Compound; Functional; Remark; n-type SBH [eV]
P6/mmm VB2(10-12) on F-43m GaAs(110); ML-r2SCAN+rVV10 with HSE06 band edges; this method failed a lab check; 0.7
orthorhombic BaPd (111)/t-HfO₂ (001) contact; ML-r2SCAN+rVV10 with HSE06 band edges; this method failed a lab check; 1.3